## As2ScSn (P63/mmc), (21-30) surface
ML-DFT-r2SCAN results
work function: 4.38 eV

## (10-17)-oriented rhombohedral RuPt2V surface (R-3m)
ML-DFT-PBEsol results
work function: 5.09 eV

## (112)-oriented tetragonal CuNbB surface (P-4m2)
ML-DFT-r2SCAN results
work function: 4.27 eV

## Rb3Pt2 (Pnma), (301) surface
ML-DFT-r2SCAN results
work function: 1.95 eV